Formula  Theory  Remark  Work of separation [J/m²]
NbSe2(0001) covered by Nb2Se9(010)  ML-r²SCAN+rVV10  this method failed a lab check  0.3
YRhO3(100) [Pnma] covered by NiSi(111)  ML-r²SCAN+rVV10  this method failed a lab check  3.0
Cu2HgSiTe4(110) covered by Ac(111)  ML-r²SCAN+rVV10  this method failed a lab check  2.2
Nb3Te(111) covered by LaS(100)  ML-r²SCAN+rVV10  this method failed a lab check  1.9
LaNbO4(010) covered by Si3Ge(110) [diamond structure (100)]  ML-r²SCAN+rVV10  this method failed a lab check  1.1
ilmenite-type CaSnO3(0001) covered by V2O5(001)  ML-r²SCAN+rVV10  this method failed a lab check  0.4
CaF2(111) covered by K(111)  ML-r²SCAN+rVV10  this method failed a lab check  0.2
CaPtO3(010) covered by ScPt3(110)  ML-r²SCAN+rVV10  this method failed a lab check  3.7
SrCaSi(100) covered by CuAlTe2(001)  ML-r²SCAN+rVV10  this method failed a lab check  1.2
VH2(111) covered by YScO3(110)  ML-r²SCAN+rVV10  this method failed a lab check  1.3
TaRu(110) covered by Ag3Sn(100)  ML-r²SCAN+rVV10  this method failed a lab check  3.1
Fm-3m TiN(100) on P-3m1 Mg3Sb2(10-11)  ML-r²SCAN+rVV10  this method failed a lab check  0.8